A fitted model's guesses for possibly hypothetical materials (not simulated directly)

Formula; Space group; Functional; Shear modulus of elasticity [GPa]
C2H8N2; P21/c; ML-r2SCAN+rVV10; 7
ZrOsBe4; F-43m; ML-DFT-r2SCAN; 137
CaB6O10; P21/c; ML-DFT-r2SCAN; 39
SrZnTe2; Cmm2; ML-DFT-r2SCAN; 16
CrTiSnO6; P42nm; ML-r2SCAN+U; 102
RhCuSi; P-1; ML-DFT-r2SCAN; 67
Ca7TaSn2N9; P21/m; ML-DFT-r2SCAN; 57
Y5Sc2ZnIn2; Pm; ML-DFT-r2SCAN; 32